Machine-learning estimates, not calculations

Within estimated r²SCAN+rVV10, a fcc Cu(111)/rhombohedral Sr2NBr(10-11) stack (remark: this method failed a lab check: work of separation) is found to have a work of separation of 0.74 J/m².